Estimates for ideal, clean interfaces

Crystal; Method; Remark; W_sep [J/m2]
film of cubic VH₂(110) on cubic FeCo(110); ML-estimated r²SCAN+rVV10; -; 4
film of orthorhombic Pd₃B(110) on hexagonal BaNiO₃(112̄0); ML-estimated r²SCAN+rVV10; this method failed a lab check: work of separation; 2